Estimates, from a fitted model

For each compound: ML-estimated refraction index; ML-estimated average atomic volume [Å³]; ML-estimated bandgap [electronvolts]; ML-estimated enthalpy of formation [eV atom⁻¹]; ML-estimated melting temperature [kelvins]
FeLi₃C₆N₆ | 1.62 14.6 4.22 -0.15 650
Zn₇HfB₆O₁₈ | 1.78 10.6 4.15 -2.42 1400
AgH₃IN | 1.92 16.6 3.23 -0.30 530
TaIrMg₂S₆ | 3.14 18.6 1.19 -1.14 1500
F₁₀Hg₃K₄ | 1.50 17.8 4.14 -2.22 860
Sn₂KSbO₆ | 1.99 14.4 3.49 -1.86 1400
MgBr₂O₆ | 1.72 14.6 5.49 -0.62 600
BH₈PdBr₆N₃ | 1.91 16.6 1.99 -0.56 470
Sc₂Si₄N₆C | 2.35 10.8 3.88 -1.41 2100
Ho₂SrGe₃O₁₀ (P2₁/m) | 1.80 13.8 5.05 -2.83 1800
YAsS₄ | 2.44 23 2.43 -1.02 1200
Sr₀.₁₇₅Cr₀.₀₁₃₇Cd₀.₂₅₉₄Pb₀.₅₅₂F₂ | 1.67 15.7 5.22 -2.70 1100
NaCOCl | 1.50 18.3 4.69 -1.34 540
SnAl₄O₈ | 1.75 10.5 5.97 -3.08 2200
BaSr₂Ga₀.₉₆Fe₀.₀₄O₄F | 1.83 15.3 4.06 -3.09 1900
NdPSe₄ | 2.68 27 2.01 -1.04 1200
KPrSiO4 | 1.77 14.2 6.37 -3.30 1700
ScNaSi₂S₆ (C2/c) | 2.28 22 2.66 -1.31 1200
Ga₂Li₆PNO₇ | 1.69 10.1 5.42 -2.24 1500
Ca₂SrGeCl₄O₁₅ | 1.58 14.7 6.29 -1.13 780
ZnCs₆Er₂Cl₈N₂ | 1.76 31 3.58 -1.96 940
Zr₂KBO₆ | 1.91 12.9 4.99 -3.27 2000
BaFe2S4 | 2.77 23 0.79 -1.11 1300
Ce₀.₈Zr₀.₂O₂ | 2.36 13.2 3.13 -3.76 2700
CN₃BrO₆ (P2₁/c) | 1.71 14.5 3.17 -0.13 330
Cr₃Zn₂Cs₂O₁₂ | 1.86 17.4 2.25 -1.88 970
Ga₃S₃As | 2.63 22 2.29 -0.82 1300
AlH₂PO₅ | 1.61 8.8 8.18 -2.38 1000
F₂ | 1.41 15.2 6.13 -0.22 78
CuFCl | 1.86 16.5 2.60 -1.25 720
Au₂CuF₈ | 1.67 13.9 2.52 -1.26 610
Si₂FeHO₆ | 1.77 10.9 2.99 -2.44 1200